Neural-network predictions for known or invented materials (not calculations):

CaCeH5 (I41md) | ML-r2SCAN meta-GGA | formation enthalpy -0.7 eV/atom
GaSb–In0.9375Al0.0625As0.6875P0.3125 heterointerface on InP(110) | ML-HSE06 + spin-orbit coupling (remark: this method failed a lab check) | ΔEv (GaSb relative to In0.9375Al0.0625As0.6875P0.3125) 0.9 eV
TiMoP2 (P-3m1) | ML-r²SCAN+rVV10 (remark: without LO-TO splitting) | highest optical phonon frequency at Γ 420 cm-1
C16H13ClO2S (P-1) | ML-r2SCAN meta-GGA (remark: without LO-TO splitting) | highest optical phonon frequency at Γ 3125 cm-1
BiCuMo2O8 (P1), (1-10) surface | ML-r2SCAN meta-GGA | specific surface energy 0.4 J/m2
Hf3Zn2Co2As2O9 (P4), neutral arsenic vacancy, As-rich | ML-r2SCAN meta-GGA | formation energy E_f 1.4 eV
Nb2V5Mo4 (P-1) | ML-r2SCAN meta-GGA | formation enthalpy 0.0 eV/atom
amorphous Ga78Sr22 oxide | ML-r2SCAN meta-GGA (remark: a learned potential made the glass) | formation energy per atom (ΔEf) -2.4 eV/atom
Al3Zn3AsSe2S7 (Cmc21) | ML-r²SCAN and r²SCAN+rVV10 | total (electronic + ionic) dielectric constant 10
Sr3Ca15La2Si3Ge2 (R-3m) | ML-r2SCAN meta-GGA | Drude plasma energy ħΩ_p 1.4 eV
Rh2Sn in contact with 4H-SiC(0001) | ML-r²SCAN with HSE06 band edges (remark: this method failed a lab check) | electron injection barrier 1.4 eV
Ni(111) contact to 1L-BiOBr | ML-r²SCAN+rVV10 with HSE06 band edges (remark: this method failed a lab check) | electron injection barrier -0.5 eV
Mo (Im-3m), dilute Ir solute | ML-r2SCAN meta-GGA | solution energy relative to the elemental solute 0.3 eV
RuP4 (ruthenium tetraphosphide) (P-1), oxygen-for-phosphorus substitution | ML-HSE06 hybrid DFT (remark: further charges may be stable) | charge-state transition level (-/0) referenced to the VBM 1.5 eV
amorphous Ge13Si7S80 | an ML model of a learned potential | mass density (ρ) 2.0 g/cm^3
Y2Hf2Zn15(0001) surface (R-3m) | ML-r2SCAN meta-GGA | specific surface energy 1.4 J/m2